Properties predicted by machine learning for real and hypothetical materials.

1L-SnS on a V(110) electrode by ML-r2SCAN+rVV10 => Wad (unrelaxed) 4.72 J/m^2
FeSrF5 in Immm by ML-r2SCAN+U and HSE06 => ε(0) 7.7
cubic CrN(100) covered by cubic BaSe(100) by ML-r2SCAN+rVV10 with HSE06 band edges => valence band offset of BaSe with respect to CrN -0.78 eV
corundum-type In2O3(01−12)/Co(0001) interface by ML-r2SCAN+rVV10 (remark: this method failed a lab check) => work of separation 2.07 J/m^2
Ce3ZrO8 in #221, (110) facet, from the bulk band edges by ML-r2SCAN+U => ionization energy 6.01 eV
interface between Mo3Os and F-terminated diamond(111) by ML-r2SCAN => energy per unit interface area -2.35 J/m^2
Na12Tl3InTe12 in R-3m, (01-18) surface, from the bulk band edges by ML-r2SCAN+rVV10 => ionization energy 4.64 eV
interface between RuO2 and 4H-SiC(000-1) by ML-r2SCAN with HSE06 band edges (remark: this method failed a lab check) => Schottky barrier height for electrons 1.96 eV
BeGe(BO3)2 in #148 by ML-r2SCAN => ΔHf -2.37 eV/atom
C20H28N4IrO14 in #2 by ML-r2SCAN+rVV10 => mh 17.1 m0
CdHgBi3Sb3Se14 in #8, interstitial Se by ML-r2SCAN+rVV10 with HSE06 band edges (remark: further charges may be stable) => (0/+) defect level above the top of the valence band 0.50 eV
1L-GaS on a Bi(0001) electrode by ML-r2SCAN+rVV10 => Wad (unrelaxed) 0.21 J/m^2
Sc2Te3 in #163, (11-22) facet by an ML model of the study of adsorption in HSE06+D4 (starting from r2SCAN's structures) => adsorption energy ΔE_C calculated with HSE06+D4 4.26 eV
Rb2PaPuSe4 in #81 by ML-r2SCAN => plasma energy ħω_p 0.47 eV
Si27As4 in #217, (100) facet, from the bulk band edges by ML-r2SCAN => ionization energy 5.07 eV
Ni6PdPt in #225 by ML-r2SCAN => rigidity modulus 93 GPa